# Machine-learning estimates for possibly hypothetical materials (not calculations)

junction between In0.6875Al0.3125As0.25P0.75 and In0.1875Al0.8125As0.5625Sb0.4375, strained to In0.375Al0.625As (001) by ML-HSE06 with spin–orbit coupling (remark: this method failed a lab check) -> CBO (In0.1875Al0.8125As0.5625Sb0.4375 − In0.6875Al0.3125As0.25P0.75) 0.28 eV
junction between GaAs0.3125Sb0.6875 and InAs0.875Sb0.125, strained to GaSb (110) by ML-HSE06 with spin–orbit coupling (remark: this method failed a lab check) -> CBO (InAs0.875Sb0.125 − GaAs0.3125Sb0.6875) -0.42 eV
junction between Hg0.125Mg0.875S0.5625Te0.4375 and GaAs0.1875Sb0.8125, strained to InAs (001) by ML-HSE06 with spin–orbit coupling (remark: this method failed a lab check) -> CBO (GaAs0.1875Sb0.8125 − Hg0.125Mg0.875S0.5625Te0.4375) -0.35 eV
junction between In0.75Al0.25As and In0.9375Al0.0625As, strained to GaSb (110) by ML-HSE06 with spin–orbit coupling (remark: this method failed a lab check) -> CBO (In0.9375Al0.0625As − In0.75Al0.25As) -0.16 eV
junction between GaN and In0.1875Ga0.8125N, strained to Al0.1875Ga0.8125N (0001) by ML-HSE06 with spin–orbit coupling (remark: this method failed a lab check) -> CBO (In0.1875Ga0.8125N − GaN) -0.54 eV
In0.125Al0.875As/In0.0625Al0.9375As on In0.125Ga0.875As(110) by ML-HSE06 with spin–orbit coupling (remark: this method failed a lab check) -> CBO (In0.0625Al0.9375As − In0.125Al0.875As) -0.02 eV
In0.125Ga0.875N/Al0.8125Ga0.1875N on AlN(0001) by ML-HSE06 with spin–orbit coupling (remark: this method failed a lab check) -> CBO (Al0.8125Ga0.1875N − In0.125Ga0.875N) 1.48 eV
junction between In0.125Al0.75Ga0.125N and AlN, strained to GaN (0001) by ML-HSE06 with spin–orbit coupling (remark: this method failed a lab check) -> CBO (AlN − In0.125Al0.75Ga0.125N) 0.94 eV
junction between Hg0.125Cd0.875Se0.125Te0.875 and In0.5Al0.5Sb, strained to CdTe (001) by ML-HSE06 with spin–orbit coupling (remark: this method failed a lab check) -> CBO (In0.5Al0.5Sb − Hg0.125Cd0.875Se0.125Te0.875) 0.38 eV
In0.375Ga0.625As/Al0.125Ga0.875As on GaAs(001) by ML-HSE06 with spin–orbit coupling (remark: this method failed a lab check) -> CBO (Al0.125Ga0.875As − In0.375Ga0.625As) 0.41 eV
junction between Si0.65625Ge0.34375 and Ge, strained to Si0.25Ge0.75 (001) by ML-HSE06 with spin–orbit coupling (remark: this method failed a lab check) -> CBO (Ge − Si0.65625Ge0.34375) 0.45 eV
junction between Sn and GaAs, strained to AlAs0.75P0.25 (110) by ML-HSE06 with spin–orbit coupling (remark: this method failed a lab check) -> CBO (GaAs − Sn) 0.35 eV